Surrogate-model predictions

crystal; functional; remark; work of separation [J/m²]
RhSi(100) (P2₁3) on a Nb₃Si(100) (P4₂/n) substrate; ML-estimated r2SCAN+rVV10; -; 3.7
SrSb₂O₆(112̄0) (P3̄1m) on a HfS₂(0001) (P3̄m1) substrate; ML-estimated r2SCAN+rVV10; -; 0.3
MnP-structured PtSi(011) covered by W(110); ML-estimated r2SCAN+rVV10; this method has passed no lab check, and failed one on pairs that react; 3.8
TmAu(100) (Pm3̄m) on a SrWO₄(001) (I4₁/a) substrate; ML-estimated r2SCAN+rVV10; this method failed a lab check: work of separation; 1.6
Pnma PtSi(101) on Im-3m Nb(100); ML-estimated r2SCAN+rVV10; -; 4
YbSi₂(101̄1) (P6/mmm) on a Bi₂Te₂Se(0001) (R3̄m) substrate; ML-estimated r2SCAN+rVV10; this method failed a lab check: work of separation; 0.6
ZrSi₂(021) (Cmcm) on a TaP(103) (I4₁md) substrate; ML-estimated r2SCAN+rVV10; -; 2
VTc(110) (Pm3̄m) on a PbF₂(110) (Fm3̄m) substrate; ML-estimated r2SCAN+rVV10; this method failed a lab check: work of separation; 1.3
ScNiBi(110) (F4̄3m) on a KAgO(101) (I4/mmm) substrate; ML-estimated r2SCAN+rVV10; -; 0.7
Rh(111) (Fm3̄m) on an YIr₂(111) (Fd3̄m) substrate; ML-estimated r2SCAN+rVV10; -; 4.4
HfTe₅(021) (Cmcm) on a Mo(110) (Im3̄m) substrate; ML-estimated r2SCAN+rVV10; -; 2.4
NiSb₂(010) (Pnnm) on an YIr₂(110) (Fd3̄m) substrate; ML-estimated r2SCAN+rVV10; -; 2.8
Au(100) (Fm3̄m) on a MoO₂(101̄) (P2₁/c) substrate; ML-estimated r2SCAN+rVV10; -; 0.7
Pm-3m RuAl(100) on I-42d SiO2(001); ML-estimated r2SCAN+rVV10; this method failed a lab check: work of separation; 2.3
Hf(0001) on SiO2(101) (α-cristobalite structure); ML-estimated r2SCAN+rVV10; this method failed a lab check: a work of adhesion's change between two substrates; 1.3
YBO₃(100) (Cmcm) on a HfS₃(001) (P2₁/m) substrate; ML-estimated r2SCAN+rVV10; -; 0.5
C(110) (diamond type) covered by Ga(010); ML-estimated r2SCAN+rVV10; this method failed its lab check; 3.2
P-6m2 MoC(10-11) on Fm-3m BaF2(111); ML-estimated r2SCAN+rVV10; this method failed a lab check: work of separation; 1
ZrS(001) (P4/nmm) on a Ca₂Nb₂O₇(110) (Fd3̄m) substrate; ML-estimated r2SCAN+rVV10; this method failed a lab check: work of separation; 0.8
C40-structured TaSi₂(101̄1) covered by Pd(001); ML-estimated r2SCAN+rVV10; this method has passed no lab check, and failed one on pairs that react; 4.4
FeNi₃(111) (Pm3̄m) on a FeNi(100) (P4/mmm) substrate; ML-estimated r2SCAN+rVV10; -; 4.3
Fd-3m LaRh2(100) on P21/c Pd7Se2(10-1); ML-estimated r2SCAN+rVV10; -; 3.5
Ni₃Si(111) (Pm3̄m) on a BN(111)A (F4̄3m) substrate; ML-estimated r2SCAN+rVV10; this method failed a lab check: work of separation; 3.6
BaNiF₆(112̄0) (R3̄m) on a Sr₃Ti₂O₇(001) (I4/mmm) substrate; ML-estimated r2SCAN+rVV10; -; 0.9